Estimated by a model fitted to DFT

| formula | functional | remark | work of separation (WoS) [J m⁻²] |
|---|---|---|---|
| P3121 BeF2(10-11) on Fm-3m PbTe(110) | ML-estimated r²SCAN+rVV10 | - | 0.6 |
| rhombohedral CaSnO₃(10-14) covered by TaN(10-11) (P-6m2) | ML-estimated r²SCAN+rVV10 | this method failed a lab check: work of separation | 3.1 |
| cubic RuAl(111) covered by orthorhombic HfGe₂(001) | ML-estimated r²SCAN+rVV10 | - | 4.1 |
| hexagonal InN(0001)A covered by hexagonal MgB₂(10-10) | ML-estimated r²SCAN+rVV10 | this method failed a lab check: work of separation | 3.2 |
| Pa-3 PdAs2(111) on R-3c Ga2O3(0001) | ML-estimated r²SCAN+rVV10 | this method failed a lab check: work of separation | 1.2 |
| SnSe(100) (Pnma) covered by monoclinic Nb₂O₅(100) | ML-estimated r²SCAN+rVV10 | - | 0.4 |
| cubic Th(111) covered by tetragonal RuO₂(110) | ML-estimated r²SCAN+rVV10 | - | 5.2 |
| cubic TbN(100) covered by tetragonal CdSnP₂(110) | ML-estimated r²SCAN+rVV10 | - | 0.9 |